# Machine-learning estimates for materials that may not exist (not simulated directly)

MgSiO3 (R-3) by ML-DFT (r2SCAN) → estimated band gap 7.1 eV
PdSe homobilayer by ML-r2SCAN+rVV10 (remark: this method failed a lab check) → work of separation 0.57 J/m²
lithium rhodium oxide Li8RhO6 (R-3), temperature: 300 by ML-DFT (r2SCAN) → mean lattice thermal conductivity with one isotope of each element at 300 K by the Boltzmann equation in r2SCAN 5 W/(m K)
Pd5Pt4Zn4 intermetallic (I4/m) by ML-DFT (r2SCAN) → plasma frequency 3.9 eV
KTiSe2 (I-4m2) by ML-DFT (r2SCAN) → energy of formation -1.4 eV/atom
1L germanium monosulfide on a zinc(10-10) electrode by ML-r2SCAN+rVV10 → unrelaxed work of separation 0.5 J/m²
calcite-type BaCO3, O(i) center by ML-DD-RSH-CAM (remark: further charges may be stable) → transition level above valence band (0/-1) 4.2 eV
a-Zn-Ge-In-O (cation ratio Zn:Ge:In = 67:26:7) by ML-r2SCAN+rVV10 (remark: a learned potential made the glass) → formation energy -1.6 eV/atom
europium nickel phosphide Eu2Ni12P7 (I4/mcm) by ML-DFT (r2SCAN) → shear modulus 76 GPa
Mg4N2S (Cmcm) by ML-DFT (r2SCAN) → shear modulus 61 GPa
ZrFe8CoRu2Au2 (P3m1) by ML-DFT (r2SCAN) → energy of formation 0.0 eV/atom
In0.25Ga0.75As0.6875Sb0.3125–Mg0.8125Zn0.1875Se heterointerface (substrate: Zn0.375Cd0.625Se(001)) by ML-HSE06 + SOC (remark: this method failed a lab check) → electron barrier from the first layer into the second 0.7 eV
HfRu5Cu2 intermetallic (Pbcm), (110) surface plane by ML-DFT (r2SCAN) → adsorption energy of H by r2SCAN -0.8 eV
Ti4Cr3CO9 (P-31m), (10-10) surface by ML-DFT (r2SCAN) → surface energy 1.4 J/m2
NaTi2BrCl8 (C2/c) by ML-r2SCAN+U+rVV10 → hole mass 6 m_e
gadolinium silver bromide GdAg3Br6 (C2) by ML-r2SCAN+rVV10 → estimated band gap 2.2 eV
Mg2TeSe (Cm), Cr on Mg's site by ML-hybrid DFT (HSE06) (remark: further charges may be stable) → transition level above valence band (0/-1) 2.0 eV
InSbSe3 (Pnma), In migration by the interstitial mechanism, charge: 3, path: the easiest by ML-r2SCAN+rVV10 on a learned potential's paths → migration barrier 0.5 eV
YCu5/zinc oxide (0001) interface by ML-r2SCAN with HSE06 band edges (remark: this method failed a lab check) → electron barrier -0.6 eV
a-Si-Te-Bi-O (cation ratio Si:Te:Bi = 63:24:13) by ML-r2SCAN+rVV10 (remark: a learned potential made the glass) → Young's modulus 54 GPa
hafnium zirconium antimonide HfZr3Sb (Pm-3m) by ML-DFT (r2SCAN) → energy of formation -0.3 eV/atom
Y2OS2 (P2_1/c) by ML-DFT (r2SCAN) (remark: without LO-TO splitting) → top optical phonon 513 cm-1
germanium–Ge0.875Si0.125 heterointerface (substrate: Si0.5Ge0.5(001)) by ML-HSE06 + SOC (remark: this method failed a lab check) → electron barrier from the first layer into the second 0.0 eV
amorphous Ge43S25Te32 by ML-r2SCAN with HSE06's shift (remark: a learned potential made the glass; this method failed a lab check) → estimated Tauc gap 0.6 eV
Ta4Ir3 intermetallic (P6/mmm) by ML-r2SCAN+rVV10 → shear modulus 136 GPa
fcc Al, dilute-limit Ca incorporation by ML-DFT (r2SCAN) → heat of solution from its element 0.3 eV
Cs4Sn2Br3Cl9 (Amm2) by ML-hybrid DFT (HSE06) → estimated band gap 3.4 eV
a-Zr-Bi-Ti-O (cation ratio Zr:Bi:Ti = 54:35:11) by ML-r2SCAN+rVV10 (remark: a learned potential made the glass) → formation energy -2.9 eV/atom
amorphous silicon-arsenic-selenium (17 at.% Si, 13 at.% As and 70 at.% Se) by ML-r2SCAN with HSE06's shift (remark: a learned potential made the glass; this method failed a lab check) → estimated Tauc gap 1.9 eV
potassium strontium beryllium chloride K2SrBe2Cl8 (R-3m) by ML-DFT (r2SCAN) → bulk modulus 21 GPa
a-Ge37.1O40.3N22.6 by an ML model of a learned potential → density 3.9 g/cm³
amorphous arsenic-tellurium-selenium-sulfur (31 at.% As, 9 at.% Te, 22 at.% Se and 38 at.% S) by ML-hybrid DFT (HSE06) (remark: a learned potential made the glass) → estimated gap without tail states 2.2 eV